Q: What does ML-r2SCAN meta-GGA give for Al$_{6}$ReYbBa$_{2}$ [Fm$\bar{3}$m]?
A: The C$_{12}$ is 19 GPa.

Task: estimate the ML-r2SCAN meta-GGA result for Bi$_{4}$Sn$_{2}$Ag$_{3}$Sc$_{3}$As$_{4}$ [P$\bar{3}$m1].
Answer: C$_{12}$ 47 GPa